Q: What does ML-r²SCAN give for NbAg2Ga2 (space group I4/mmm)?
A: The reflectance at the dip is 46.4 %.

Q: What does ML-r²SCAN give for Sc2RuPd (space group Fm-3m)?
A: The reflectance at the dip is 36.5 %.

Task: estimate the ML-r²SCAN result for Ba12Ta9In3O34 (space group P4_2mc).
Answer: reflectance at the dip 6.4 %

Q: What does ML-r²SCAN give for Sr2Al3In2Si2Rh (space group Pm)?
A: The reflectance at the dip is 51.6 %.

Task: estimate the ML-r²SCAN result for Ca6Co2Sn7 (space group C2/m).
Answer: reflectance at the dip 45.1 %

Task: estimate the ML-r²SCAN result for V11Mn (space group Immm).
Answer: reflectance at the dip 53.0 %

Task: estimate the ML-r²SCAN result for Hf2InN (space group P6_3/mmc).
Answer: reflectance at the dip 49.6 %

Task: estimate the ML-r²SCAN result for Fe5Pt2As (space group I4/mcm).
Answer: reflectance at the dip 51.0 %